Estimated by a model fitted to DFT

- F-43m CdS(110) on Fm-3m TbN(100): ML-estimated r2SCAN+rVV10 work per unit area to separate the interface into two free surfaces 0.75 J m-2
- Pm-3n Nb3Au(100) on Pa-3 PtP2(100): ML-estimated r2SCAN+rVV10 (remark: this method failed a lab check: work of separation) work per unit area to separate the interface into two free surfaces 3.27 J m-2
- tetragonal Ti₅Si₄(001) on a monoclinic TaAs₂(20-1) substrate: ML-estimated r2SCAN+rVV10 work per unit area to separate the interface into two free surfaces 2.64 J m-2
- trigonal Tm₂O₂S(0001) on a trigonal GaPO₄(0001) substrate: ML-estimated r2SCAN+rVV10 work per unit area to separate the interface into two free surfaces 1.47 J m-2
- tetragonal Hf₃Te₂(001) on a Pu2C3-type Y₂C₃(100) substrate: ML-estimated r2SCAN+rVV10 work per unit area to separate the interface into two free surfaces 1.11 J m-2
- cubic TiC(100) on a tetragonal TlInSe₂(211) substrate: ML-estimated r2SCAN+rVV10 (remark: this method failed a lab check: work of separation) work per unit area to separate the interface into two free surfaces 0.6 J m-2
- cubic RhSi(110) on an orthorhombic PtO₂(010) substrate: ML-estimated r2SCAN+rVV10 (remark: this method failed a lab check: work of separation) work per unit area to separate the interface into two free surfaces 3.45 J m-2
- Sb(0001)/rock salt-structured NbC(110): ML-estimated r2SCAN+rVV10 (remark: this method has passed no lab check, and failed one on pairs that react) reversible work per unit area to separate the interface into two free surfaces 1.39 J m-2
- orthorhombic Pd₃B(110) on a tetragonal NbAs(001) substrate: ML-estimated r2SCAN+rVV10 work per unit area to separate the interface into two free surfaces 4.09 J m-2
- In(101)/scheelite-structured CaMoO₄(001): ML-estimated r2SCAN+rVV10 (remark: this method failed a lab check: a work of adhesion's change between two substrates) reversible work per unit area to separate the interface into two free surfaces 0.38 J m-2
- orthorhombic Ag₂SeO₄(001) on an orthorhombic BaCO₃(100) substrate: ML-estimated r2SCAN+rVV10 work per unit area to separate the interface into two free surfaces 0.72 J m-2
- Re(0001)/ZrO₂(100) (polar orthorhombic hafnia type): ML-estimated r2SCAN+rVV10 (remark: this method failed a lab check: a work of adhesion's change between two substrates) reversible work per unit area to separate the interface into two free surfaces 1.82 J m-2